Estimates from a network trained on simulations for real and hypothetical materials.

Nb2AlC on BeTe(001) by ML-DFT-r2SCAN -> interface energy E_int 0.72 J m⁻²
CdTe (110) covered by NiSi by ML-DFT-r2SCAN -> interface energy E_int 1.34 J m⁻²
Si (100) covered by Cr by ML-DFT-r2SCAN -> interface energy E_int 1.05 J m⁻²
AlN (000-1) covered by VNi2Ga by ML-DFT-r2SCAN -> interface energy E_int 2.15 J m⁻²
InAlP2 (001) covered by ZrPt3 by ML-DFT-r2SCAN -> interface energy E_int 0.77 J m⁻²
InGaP2 (110) covered by NbB2 by ML-DFT-r2SCAN -> interface energy E_int 1.12 J m⁻²
VCoSi on 4H-SiC(000-1) by ML-DFT-r2SCAN -> interface energy E_int 2.66 J m⁻²
GaN (000-1) covered by TaNi2Ga by ML-DFT-r2SCAN -> interface energy E_int 1.48 J m⁻²
TiSb2 on GaAs(001) by ML-DFT-r2SCAN -> interface energy E_int 0.86 J m⁻²
β-Ga2O3 (100) covered by TiNi2Ga by ML-DFT-r2SCAN -> interface energy E_int -0.25 J m⁻²
AlGaN2 (000-1) covered by RhTe by ML-DFT-r2SCAN -> interface energy E_int 1.95 J m⁻²
ZnSe (110) covered by Ta2AlC by ML-DFT-r2SCAN -> interface energy E_int 0.39 J m⁻²